Neural-network predictions for real and hypothetical materials

1. hexagonal GaN(10-10)/RbO(011) heterointerface: ML-r2SCAN+rVV10 with HSE06 band edges valence band offset E_v(GaN) − E_v(RbO) -1.8 eV
2. rhombohedral BaTiO3(11-20)/SnS2(0001) heterointerface: ML-r2SCAN+rVV10 with HSE06 band edges valence band offset E_v(BaTiO3) − E_v(SnS2) 0.3 eV
3. NaCl(100)/AlAs(111)A heterointerface: ML-r2SCAN+rVV10 with HSE06 band edges valence band offset E_v(NaCl) − E_v(AlAs) -4.3 eV
4. I-42d AgGaTe2(101) on Pm-3m Mg3NF3(100): ML-r2SCAN+rVV10 with HSE06 band edges valence band offset E_v(AgGaTe2) − E_v(Mg3NF3) 2.1 eV
5. cubic CdS(110)/CdZnTe2(100) [zincblende (110)] heterointerface: ML-r2SCAN+rVV10 with HSE06 band edges valence band offset E_v(CdS) − E_v(CdZnTe2) -1.2 eV
6. MgCO3(10-14)/Si(111) heterointerface, fit 3: ML-r2SCAN+rVV10 with HSE06 band edges valence band offset E_v(MgCO3) − E_v(Si) -4.7 eV
7. R-3m NaInS2(10-14) on Fm-3m MgO(100): ML-r2SCAN+rVV10 with HSE06 band edges valence band offset E_v(NaInS2) − E_v(MgO) 0.8 eV
8. Pmn21 Cu3AsS4(110) on P42/mnm MgF2(101): ML-r2SCAN+rVV10 with HSE06 band edges valence band offset E_v(Cu3AsS4) − E_v(MgF2) 5.2 eV
9. NaBr(100)/Mg2Sn(110) heterointerface, fit 2: ML-r2SCAN+rVV10 with HSE06 band edges valence band offset E_v(NaBr) − E_v(Mg2Sn) -4.5 eV
10. tetragonal HfO2(100)/HfO2(010) [Pbca] heterointerface: ML-r2SCAN+rVV10 with HSE06 band edges valence band offset E_v(film) − E_v(substrate) 0.1 eV
11. MgTe(11-20)/InP(110) heterointerface: ML-r2SCAN+rVV10 with HSE06 band edges valence band offset E_v(MgTe) − E_v(InP) -0.5 eV
12. FeAs2(010)/RbTbSe2(0001) heterointerface, fit 3: ML-r2SCAN+rVV10 with HSE06 band edges (remark: 4f levels left out) valence band offset E_v(FeAs2) − E_v(RbTbSe2) -0.8 eV